{"compound": "orthorhombic Ga₆Mn₉Ti₇", "space_group": "#65", "method": "ML-r²SCAN", "solar absorptance of an opaque sample [%]": 43.6}
{"compound": "orthorhombic Bi₄Pb₃Rh₃", "space_group": "#63", "method": "ML-r²SCAN", "magnetic moment [μB/atom]": 0.000}
{"compound": "LaCuOS(001)/trigonal La₂O₃(0001) stack", "method": "ML-r2SCAN+rVV10", "interfacial dipole [eV]": 0.75}
{"compound": "tetragonal Na₂Se", "space_group": "#109", "method": "ML-r²SCAN", "magnetic moment [μB/atom]": 0.000}